rhombohedral ordered In0.2Ga0.8Sb (space group No. 160) / ML-r²SCAN+rVV10 / hole effective mass mp*: 0.31 mₑ
triclinic RbH3FNO4 (space group No. 2) / ML-r2SCAN / ε∞: 2.1
cubic TiIr3 (110)/hexagonal MoTe2 (0001) interface / ML-r²SCAN+rVV10 (remark: this method failed a lab check) / interface separation energy: 1.7 J/m²
rhombohedral RbNdSe2 (10-14)/rhombohedral SrUO4 (11-20) interface / ML-r²SCAN+rVV10 (remark: this method failed a lab check) / interface separation energy: 0.9 J/m²
RuAsS (space group P21) / ML-r²SCAN+rVV10 / average electron effective mass: 2.0 mₑ
triclinic Mg2Yb13 (space group No. 2) / ML-r2SCAN / estimated bandgap energy: 0.0 eV
Si3Cu (space group Pm-3m), (100) surface / ML-r2SCAN / work function Φ: 4.7 eV
monoclinic ordered LaI0.5Cl2.5 (space group No. 6) / ML-r²SCAN+rVV10 / average electron effective mass: 32 mₑ
monoclinic Zn2Ag2SiO5 (space group No. 7) / ML-r2SCAN / modulus of rigidity: 24 GPa
Sr6Sb3O (space group Cmc21), (021) surface / ML-r²SCAN+rVV10 / surface energy per unit area: 0.5 J/m²
hexagonal GaTi6As2 (space group No. 189) / ML-r²SCAN+rVV10 / estimated bandgap energy: 0.0 eV
monoclinic AgC12O2H8F (space group No. 5) / ML-r²SCAN+rVV10 (remark: without LO-TO splitting) / highest Γ-point phonon frequency: 3295 cm-1
tetragonal BeCdTe2 (space group No. 122) / ML-HSE06+D3 (remark: without LO-TO splitting) / highest Γ-point phonon frequency: 464 cm-1
cubic lead monotelluride (PbTe) (space group No. 225), lanthanum atom occupying a lead lattice site (La_Pb) / ML-HSE06 (remark: further charges may be stable) / (+/0) defect level above the top of the valence band: 1.1 eV
orthorhombic BiMg2Se6P (space group No. 63), neutral selenium vacancy (V_Se), Se-rich chemical potentials / ML-r2SCAN / ΔEf: 1.1 eV
orthorhombic SnTiO4 (space group No. 61), oxygen vacancy (V_O), optimal growth conditions for forming the defect / ML-r²SCAN with HSE06 band edges (remark: further charges may be stable) / midgap formation energy: -0.2 eV
triclinic Hg3Be8PbSe12 (1-14) surface (space group No. 1) / ML-r2SCAN / surface energy per unit area: 0.3 J/m²
a-Ca0.79La0.21O1.1 / ML-r²SCAN+rVV10 (remark: a learned potential made the glass) / formation energy E_f: -3.1 eV per atom
Cu2InSnTe4 (space group I-42m), Cu migration by the vacancy mechanism, charge: 1, path: the easiest / ML-HSE06 on a learned potential's paths / activation energy for migration: 0.9 eV
Ta3GeRu3O14 (space group Immm), neutral O vacancy, O-rich / ML-r2SCAN / ΔEf: 4.2 eV
monolayer phosphorene on PdBi2 / ML-r²SCAN+rVV10 / work of adhesion W_adh for rigid separation: 0.4 J/m²
triclinic Sb2B4O5F8 (space group No. 1) / ML-r²SCAN+rVV10 / estimated bandgap energy: 5.4 eV
junction between AlxGa1−xAs (x = 0.3125) and AlAs1−xPx (x = 0.5625), pseudomorphic on In0.25Al0.75P(001) / ML-HSE06+SOC (remark: this method failed a lab check) / band offset CBM(second layer) − CBM(first layer): -0.5 eV
rhombohedral SnGa2NiO6 (space group No. 146) / ML-r²SCAN+U / hole effective mass mp*: 7 mₑ